ML estimates for materials that may not exist (not first-principles results)

With ML-r²SCAN+rVV10, we obtain for Ca16Bi31AsO64 in Cm a hole mass of 5.3 m_e.
Calculations on Ho2S3 in Im-3 with ML-DFT (r2SCAN) yield a hole mass of 1.26 m_e.
With ML-r²SCAN+U, we obtain for ULuO4 in R-3m a hole mass of 5.4 m_e.
Calculations on Tl2FeCoTe2S2 in C2/c with ML-r²SCAN+rVV10 yield a hole mass of 1.17 m_e.